Surrogate-model predictions

{"compound": "ZnS", "space_group": "F-43m", "system": "interstitial Co diffusion, zinc-blende, charge -1", "method": "ML-predicted r2SCAN", "migration barrier [eV]": 0.74}
{"compound": "bromellite (BeO)", "system": "Ni interstitial paired with the As_O substitutional defect at nearest-neighbour distance", "method": "estimated HSE06", "remark": "shallow levels aren't counted", "-1/-3 charge-state transition energy above the VBM [eV]": 8.97}
{"compound": "wurtzite GaN", "space_group": "P63mc", "system": "In in place of one Ga atom paired with La at a Ga site", "method": "ML-estimated HSE06", "neutral-state association energy [eV]": -0.04}
{"compound": "zinc-blende InP", "space_group": "F-43m", "system": "Nb occupying one In site as a nearest neighbour of an interstitial Cu atom", "method": "ML-predicted HSE06", "E_B (neutral) [eV]": 0.34}
{"compound": "α-quartz SiO2", "system": "Ga_O-Cu_i complex", "method": "ML-estimated HSE06", "E_B (neutral) [eV]": 4.54}
{"compound": "α-Al2O3", "system": "Ta occupying one Al site and a single Ti atom replacing Al side by side", "method": "estimated HSE06", "remark": "shallow levels aren't counted", "+1/0 ionization level above the VBM [eV]": 5.41}
{"compound": "C", "system": "interstitial B in charge state +3, diamond-cubic", "method": "estimated HSE06", "long-range migration barrier [eV]": 1.24}
{"compound": "cuprite Cu2O", "system": "+2 state of Ni_i", "method": "estimated r2SCAN", "migration barrier [eV]": 0.73}
{"compound": "monoclinic HfO2", "space_group": "P21/c", "system": "B_Hf-O_i pair", "method": "estimated HSE06", "remark": "shallow levels aren't counted", "transition level above valence band (+2/+1) [eV]": 0.55}
{"compound": "cubic BN", "system": "C on B's site next to interstitial Cr", "method": "ML-HSE06", "binding energy of the neutral pair [eV]": 2.84}
{"compound": "GeO2", "system": "C_O–V_O pair with charge -2, rutile", "method": "estimated r2SCAN", "migration barrier [eV]": 4.05}
{"compound": "baddeleyite (ZrO2)", "system": "Ca at a site normally held by Zr directly beside the Sn_Zr substitutional defect", "method": "ML-HSE06", "binding energy (positive if they attract) (between neutral defects) [eV]": 0.41}